Estimates from a network trained on simulations for known or invented materials (not calculations):

When H2 In1 O8 P2 Rb1 (space group P-1, No. 2) is calculated with ML-r2SCAN meta-GGA, the predicted least direct gap is 5.06 eV.
We ran ML-r2SCAN meta-GGA on F6 Ga1 Mn1 Rb1 (space group Pnma, No. 62) and found that its predicted least direct gap is 3.08 eV.
When Bi1 C1 O3 (space group Pm-3m, No. 221) is calculated with ML-HSE06 hybrid DFT, the predicted least direct gap is 2.95 eV.
We ran ML-HSE06 hybrid DFT on Cd1 H6 Ir1 Tl1 (space group P312, No. 149) and found that its predicted least direct gap is 3.18 eV.
When Ac1 Na1 O5 S1 (space group Cm, No. 8) is calculated with ML-HSE06 hybrid DFT, the predicted least direct gap is 6.38 eV.
We ran ML-HSE06 hybrid DFT on Au2 Bi1 Fe1 O6 (space group C2/c, No. 15) and found that its predicted least direct gap is 2.15 eV.
When Al4 As2 Br3 I3 (space group I-4, No. 82) is calculated with ML-PBE0, the predicted least direct gap is 3.86 eV.
We ran ML-HSE06 hybrid DFT on C2H8AgF2O4W (space group P-1) and found that its predicted least direct gap is 4.39 eV.